Estimated by a model fitted to DFT

surrogate r²SCAN+rVV10 predicts that the PtGe (011)/NiSb (0001) interface has an ideal work of separation of 2.76 J/m2. surrogate r²SCAN+rVV10 predicts that the CaO (100)/Rb₂PtC₂ (101̄0) interface has an ideal work of separation of 0.21 J/m2. surrogate r²SCAN+rVV10 predicts that the Sm (0001)/Ho₂O₂Se (0001) interface (remark: this method failed a lab check: work of separation) has an ideal work of separation of 2.24 J/m2. surrogate r²SCAN+rVV10 gives the Y₃Ge₅ (001)/TiGa₃ (001) interface an ideal work of separation of 2.18 J/m2. surrogate r²SCAN+rVV10 predicts that I41md NbAs(101) on Fm-3m GeTe(110) (remark: this method failed a lab check: work of separation) has an ideal work of separation of 1.57 J/m2. surrogate r²SCAN+rVV10 gives the NbIr₃ (100)/HoTl (111) interface an ideal work of separation of 4.05 J/m2. surrogate r²SCAN+rVV10 predicts that Pa-3 CuS2(100) on Fdd2 Sr3As4(110) (remark: this method failed a lab check: work of separation) has an ideal work of separation of 0.98 J/m2. surrogate r²SCAN+rVV10 gives the CrB₄ (001)/hexagonal MoTe₂ (0001) interface (remark: this method failed a lab check: work of separation) an ideal work of separation of 0.91 J/m2. surrogate r²SCAN+rVV10 gives the MnAl (001)/MoP (0001) interface an ideal work of separation of 4.75 J/m2. surrogate r²SCAN+rVV10 predicts that Nb(110) on CaCO3(10−14) (calcite structure) (remark: this method failed a lab check: a work of adhesion's change between two substrates) has an ideal work of separation of 0.95 J/m2. surrogate r²SCAN+rVV10 predicts that the NbPd₃ (101)/Ru₂Si (100) interface has an ideal work of separation of 5.98 J/m2. surrogate r²SCAN+rVV10 predicts that Pnma YF3(010) on Pnnm CaCl2(100) has an ideal work of separation of 0.56 J/m2.